Predictions of a model fitted to DFT for possibly hypothetical materials (not calculations).

ML-r2SCAN+D3 run on Te-Se-Si glass (39 at.% Se and 7 at.% Si, balance Te) (remark: a learned potential made the glass) finished: formation energy = 0.0 eV/atom